Neural-network predictions for materials that may not exist (not calculations):

We ran ML-r2SCAN meta-GGA on Y2Al3InCu8Si2 (Immm) and found that its estimated band gap is 0.00 eV.
When an Ir9Ga4Cd3Sr4I8(10-12) slab (P-3m1) is calculated with ML-r2SCAN meta-GGA, the surface energy is 0.46 J/m².
We ran ML-r²SCAN+rVV10 on YSb3Se6 (Pm) and found that its mean electron mass is 0.36 electron masses.
When In5Th3 (Cmcm) is calculated with ML-r2SCAN meta-GGA, the plasma frequency is 2.46 eV.
We ran ML-r²SCAN+rVV10 with HSE06 band edges on the La_Hg defect in ordered Mg0.5Hg0.5Te (I-42d) (in the growth that favours it most) (remark: further charges may be stable) and found that its formation energy with Fermi level in mid gap is 1.38 eV.
When AsPIrSe5 (Aea2) is calculated with ML-r²SCAN+rVV10, the energy of formation is -0.15 eV per atom.
We ran ML-r2SCAN meta-GGA on amorphous Si56Sc36Y8 oxide (remark: a learned potential made the glass) and found that its estimated gap with tail states is 4.37 eV.
We ran ML-r²SCAN+rVV10 with HSE06 band edges on the ML WSSe (Se side down)/Ti2CCl2 interface (remark: this method failed a lab check) and found that its electron barrier is 1.45 eV.
We ran ML-r²SCAN+rVV10 with HSE06 band edges on Ge2Sb2Te5(0001) with a Tb(0001) overlayer (remark: this method failed a lab check; 4f levels left out) and found that its electron barrier is 0.03 eV.
We ran ML-r2SCAN meta-GGA on the (01-11) surface of Mg4SnB2 (P-3m1) and found that its surface energy is 0.84 J/m².
We ran ML-r2SCAN meta-GGA on Hf3Fe9Co3Ir (C2/m) and found that its resistivity at 300 K is 38.1 μΩ cm.
We ran ML-r²SCAN+rVV10 with HSE06 band edges on the As_Al defect in ordered Ga0.5Al0.5As (I-42d) (in the growth that favours it most) (remark: further charges may be stable) and found that its formation energy with Fermi level in mid gap is 1.53 eV.